Estimates from a network trained on simulations for real and hypothetical materials (not first-principles results).

ML-HSE06 run on SrBiAl3S7 [Cmm2] finished: E_f = -1.25 eV atom⁻¹
ML-r2SCAN run on gallium tin tantalum oxide (GaSnTaO₆) [Pnc2], Ta/Sn site exchange, charge: 0 finished: total energy change on exchanging the positions of two nearby atoms = 0.16 eV